Machine-learning estimates, not calculations

estimated r²SCAN+rVV10 predicts that I4/mmm Na2HgO2(001) on P-3m1 La2O3(0001) has a work per unit area to separate the interface into two free surfaces of 0.62 J/m^2. estimated r²SCAN+rVV10 predicts that α-Pa(110) on rhombohedral Ba3As2O8(01-12) (remark: this method failed a lab check: work of separation) has a work per unit area to separate the interface into two free surfaces of 1.4 J/m^2. estimated r²SCAN+rVV10 gives tetragonal Ta2Se(001) on cubic K2PtCl6(111) (remark: this method failed a lab check: work of separation) a work per unit area to separate the interface into two free surfaces of 0.36 J/m^2. estimated r²SCAN+rVV10 gives monoclinic CuAl(10-1) on cubic HoTl(110) a work per unit area to separate the interface into two free surfaces of 2.3 J/m^2. estimated r²SCAN+rVV10 predicts that P-1 HfZrO4(001) [baddeleyite (001)] on Fm-3m Cs2PtCl6(100) has a work per unit area to separate the interface into two free surfaces of 0.29 J/m^2. estimated r²SCAN+rVV10 predicts that trigonal CaMg2As2(0001) on cubic PbSe(110) has a work per unit area to separate the interface into two free surfaces of 0.64 J/m^2. estimated r²SCAN+rVV10 gives cubic LaB6(111) on orthorhombic V3B4(001) a work per unit area to separate the interface into two free surfaces of 3.01 J/m^2. estimated r²SCAN+rVV10 gives Pm-3m SrTl(100) on I4/m Ba2CaWO6(110) (remark: this method failed a lab check: work of separation) a work per unit area to separate the interface into two free surfaces of 1.98 J/m^2. estimated r²SCAN+rVV10 predicts that rhombohedral CaCO3(10-14) on orthorhombic MgSiN2(010) has a work per unit area to separate the interface into two free surfaces of 1.03 J/m^2. estimated r²SCAN+rVV10 predicts that cubic ScPt(110) on cubic AlAs(110) (remark: this method failed a lab check: work of separation) has a work per unit area to separate the interface into two free surfaces of 1.85 J/m^2. estimated r²SCAN+rVV10 predicts that Pm-3m YZn(100) on Fd-3m ZnAl2S4(100) (remark: this method failed a lab check: work of separation) has a work per unit area to separate the interface into two free surfaces of 2.43 J/m^2. estimated r²SCAN+rVV10 predicts that tetragonal VNi3(001) on vacancy-ordered double perovskite Cs2ZrCl6(110) (remark: this method failed a lab check: work of separation) has a work per unit area to separate the interface into two free surfaces of 0.5 J/m^2.